All results below come from a machine-learned surrogate that estimates what the named method would give; none is a calculation or measurement. Some random noise has been added.

What does ML-r2SCAN give for the relaxed separation work (lower of the values for leaving the impurity on the film or on the substrate) of a layer of Al3Sc(111) on a substrate of MgF2(110) (rutile structure) with a sheet density of 1.0e15 H atoms per cm² sandwiched between them (remark: not checked against measurements)? about 0.1 J/m^2.
Applied to Co(0001) on In2O3(11-20) (corundum structure) with a sheet density of 3.6e14 Al atoms per cm² trapped beneath the film (remark: not checked against measurements), ML-r2SCAN gives the work of separation after relaxation as about 1.6 J/m^2.
Method: ML-r2SCAN+rVV10; property: relaxed work of separation (cost per unit area of detaching the film, with the impurity on the more favourable face); structure: K(110) bonded to Si-terminated La2SiO5(010) (X1 oxyorthosilicate structure) with Cl at an areal density of 9.7 nm^-2 in between (remark: this method failed a lab check: a work of adhesion's change between two substrates); value: 0.5 J/m^2.
System: the Cr(110)/TaN(001) (rock salt structure) boundary decorated with C at a dose of 1.0e15 cm^-2 (remark: this method has passed no lab check, and failed one on pairs that react); functional: ML-r2SCAN+rVV10; relaxed work of separation (cost per unit area of detaching the film, with the impurity on the more favourable face): 3.4 J/m^2.
If ML-r2SCAN+rVV10 is used for Ir(111) deposited over 1.2e15 atoms/cm² of S on HfO2(110) (polar orthorhombic hafnia structure) (remark: this method failed a lab check: a work of adhesion's change between two substrates), the resulting work of separation after relaxation is 0.64 J/m^2.
For Ag(111) bonded to LaAlO3(10-14) (rhombohedral perovskite structure) with 11.1 atoms of B per square nanometre in between (remark: not checked against measurements), ML-r2SCAN gives the relaxed work of separation as 0.86 J/m^2.
The short answer is that the ML-r2SCAN impurity-modified work of separation for the Tl(0001)/Mo2C(110) (ζ-Fe2N structure) interface after the addition of H at an areal density of 13.4 nm^-2 (remark: not checked against measurements) is 0.79 J/m^2.
ML-r2SCAN relaxed interfacial work of separation for the Au(111)/ZrO2(001) (baddeleyite structure) interface with 13.7 Mn atoms per square nanometre (remark: not checked against measurements): 1.89 J/m^2.
ML-r2SCAN puts the interfacial work of separation for an overlayer of In(101) on B-terminated Mo2B(001) (CuAl2 structure) with 1.4e15 P atoms per square centimetre at the buried interface (remark: not checked against measurements) at about 0.56 J/m^2.
According to ML-r2SCAN+rVV10, the relaxed work of separation (cost per unit area of detaching the film, with the impurity on the more favourable face) for Ag(111) in contact with Ta2O5(100) (B-type pentoxide structure) across an interface containing 2/3 ML of O (remark: this method failed a lab check: a work of adhesion's change between two substrates) equals 0.7 J/m^2.
The predicted interfacial work of separation for the Cd(0001)/MoSi2(110) (molybdenum disilicide structure) boundary decorated with an amount of P equivalent to 0.86 ML (remark: this method has passed no lab check, and failed one on pairs that react), using ML-r2SCAN+rVV10, is 0.81 J/m^2.
In ML-r2SCAN+rVV10, the impurity-modified work of separation associated with the Sb(0001)/TiO2(110) (rutile structure) boundary decorated with O at a dose of 8.4e14 cm^-2 (remark: this method failed a lab check: a work of adhesion's change between two substrates) is 0.5 J/m^2.
If you need the interfacial work of separation (both surfaces relaxed, impurity retained by the one that binds it more strongly) for Y(0001) bonded to HfC(001) (rock salt structure) with 8.4 atoms/nm² of F in between (remark: this method has passed no lab check, and failed one on pairs that react), ML-r2SCAN+rVV10 gives 1.88 J/m^2.
If ML-r2SCAN is used for Cr(110) in contact with HfO2(111) (baddeleyite structure) across an interface containing 1.4e15 F atoms per square centimetre (remark: not checked against measurements), the resulting separation energy per unit area (after relaxation, impurity kept on the side that minimizes the energy) is 0.2 J/m^2.
Note on the Mg(0001)/Mo2C(111) (ζ-Fe2N structure) junction incorporating Al impurities at 1.3e15 cm⁻² (remark: this method has passed no lab check, and failed one on pairs that react): relaxed work of adhesion with ML-r2SCAN+rVV10 is 1.9 J/m^2.
In the ML-r2SCAN+rVV10 description of the Co(0001)/In2O3(01-12) (corundum structure) interface after the addition of O impurities at 1.4e15 cm⁻² (remark: this method failed a lab check: a work of adhesion's change between two substrates), the work of separation (relaxed, with the impurity staying on whichever surface gives the lower energy) is 0.5 J/m^2.
The predicted relaxed work of separation (impurity left on the energetically preferred surface) for the NiAl(110)/Ti-terminated TiB2(0001) (aluminium diboride structure) boundary decorated with 8.0e14 B atoms per square centimetre (remark: this method has passed no lab check, and failed one on pairs that react), using ML-r2SCAN+rVV10, is about 4.20 J/m^2.
For Fe(110) deposited over N at an areal density of 4.8 nm^-2 on La-terminated La2SiO5(010) (X1 oxyorthosilicate structure) (remark: not checked against measurements), we find the ML-r2SCAN relaxed work of separation to be 1.22 J/m^2.
